| compound | symmetry | case | functional | remark | result |
|---|---|---|---|---|---|
| amorphous silicon potassium magnesium oxide (K/(Si+K+Mg) = 0.28, Mg/(Si+K+Mg) = 0.07) | - | - | ML-r2SCAN meta-GGA | a learned potential made the glass | ε$_{s}$ 5.6 |
| TbBi$_{2}$O$_{4}$Br | P4/mmm | Bi-site Pb (Pb$_\text{Bi}$) | ML-HSE06 hybrid DFT | further charges may be stable; 4f levels left out | transition level ε(0/−) measured from the VBM 0.5 eV |